A fitted model's guesses for real and hypothetical materials:

We ran ML-r²SCAN on a (100) slab of tetragonal ScIn(AsO4)2 (No. 119) and found that its E_vac − E_VBM is 8.12 eV.

When the (P_Sb + Sb_P) defect complex in cubic ordered GaSb0.125P0.875 (No. 216) (charge: 0) is calculated with ML-r²SCAN, the antisite pair formation energy (nearby sites) is -0.37 eV.

We ran ML-r²SCAN+U on Ga6Co3Ge2Pt3O21 (P21/c) and found that its effective hole mass is 6.7 m_e.

We ran ML-r²SCAN on trigonal ordered Si1.5Sn1.5O4 (No. 150) and found that its modulus of rigidity is 23.4 GPa.